ML estimates for real and hypothetical materials (not first-principles results).

[ML-r2SCAN] SrLa2Au9 (space group R-3m): predicted Eg (with SOC) = 0.00 eV
[ML-HSE06] Mo14H14BrFO (space group P1): predicted Eg (with SOC) = 0.26 eV
[ML-HSE06] BaCa3Zn6O10 (space group P21): predicted Eg (with SOC) = 3.49 eV
[ML-r2SCAN] Sc2Ta3Ge4 (space group P21/c): predicted Eg (with SOC) = 0.00 eV
[ML-HSE06] RbNaAgAs (space group P21/m): predicted Eg (with SOC) = 1.39 eV
[ML-HSE06] spinel CdRh2O4: predicted Eg (with SOC) = 2.73 eV
[ML-r2SCAN] PdPt7Al4 (space group P-3m1): predicted Eg (with SOC) = 0.00 eV
[ML-HSE06] GeIr2S5 (space group P2/m): predicted Eg (with SOC) = 1.83 eV
[ML-HSE06] InGaMoO6 (space group P321): predicted Eg (with SOC) = 3.37 eV
[ML-r2SCAN+rVV10] Sr4Co3MnSi4 (space group Pm): predicted Eg (with SOC) = 0.00 eV
[ML-r2SCAN] LaGe5Li2 (space group Immm): predicted Eg (with SOC) = 0.00 eV
[ML-r2SCAN] Ag6CaZn (space group Amm2): predicted Eg (with SOC) = 0.00 eV
[ML-r2SCAN] HfRu2Zn (space group P4/mmm): predicted Eg (with SOC) = 0.00 eV
[ML-HSE06] ordered AgI0.75Cl0.25 (space group I-42m): predicted Eg (with SOC) = 2.29 eV
[ML-GW (G0W0 from r2SCAN)] AgCuBi2Te4 (space group I-4): predicted Eg (with SOC) = 0.33 eV
[ML-r2SCAN] Ga4Ir2InGe (space group P-6m2): predicted Eg (with SOC) = 0.00 eV
[ML-HSE06] K3Li19Ag6Pt2O18 (space group C2/m): predicted Eg (with SOC) = 2.95 eV
[ML-HSE06] Ag2MgTiSe4 (space group Pmn21): predicted Eg (with SOC) = 1.93 eV
[ML-r2SCAN+rVV10] In2Sn2Te5 (space group C2/m): predicted Eg (with SOC) = 0.00 eV
[ML-r2SCAN] Ni2Pt6Ga (space group C2/m): predicted Eg (with SOC) = 0.00 eV
[ML-r2SCAN] MgRhIrGa (space group F-43m): predicted Eg (with SOC) = 0.00 eV
[ML-r2SCAN+rVV10] Ta3SeBr6Cl (space group P3m1): predicted Eg (with SOC) = 0.90 eV
[ML-r2SCAN] CaNb6Sn6 (space group P6/mmm): predicted Eg (with SOC) = 0.00 eV
[ML-HSE06] Be2(BO3)Cl (space group R-3c): predicted Eg (with SOC) = 7.31 eV
[ML-HSE06+D3] Ni3Ga8O3N8HF (space group Cmc21): predicted Eg (with SOC) = 1.98 eV
[ML-r2SCAN] MgPd4Bi (space group F-43m): predicted Eg (with SOC) = 0.00 eV
[ML-HSE06] NiFe2RuO6 (space group C2/c): predicted Eg (with SOC) = 1.71 eV
[ML-HSE06] Fe6Pd3Te2S3 (space group P21/m): predicted Eg (with SOC) = 0.05 eV
[ML-r2SCAN+U] Lu3Mn7In2Co6O20 (space group P21): predicted Eg (with SOC) = 1.29 eV
[ML-r2SCAN] GaFe4Pt (space group F-43m): predicted Eg (with SOC) = 0.00 eV
[ML-r2SCAN] ScNiP (space group P-6m2): predicted Eg (with SOC) = 0.01 eV
[ML-r2SCAN+rVV10] As2Te (space group C2/m): predicted Eg (with SOC) = 0.00 eV